Values estimated by a neural network for materials that may not exist (not calculations).

[ML-r²SCAN+rVV10] MgTeO4 in P2/c, (011) slab: ionization potential = 7.42 eV